Approximate values from a learned model for materials that may not exist (not first-principles results).

Q: What does ML-r2SCAN+U+rVV10 give for the (112) surface of Cu3Nb2O8 (P-1)?
A: The surface formation energy is 1.05 J m-2.